At the ML-DFT (r2SCAN) level, Zr<sub>2</sub>PdTi in Pmm2, No. 25 shows a spectral width of the hyperbolic regime of 0.00 eV.

According to ML-DFT (r2SCAN), Ta6Ga2Al in P-1 has an ε<sub>2</sub>^inter(0.75 eV) of 48.